Estimated by a model fitted to DFT

4H-SiC, Nᵢ–Ga_Si
functional: estimated HSE06
remark: shallow levels aren't counted
charge-state transition level (0/-) referenced to the VBM: 1.75 eV

monoclinic HfO₂, vacancy-assisted diffusion of substitutional Be on Hf sites, q = -6
functional: ML-estimated r²SCAN
migration barrier: 1.98 eV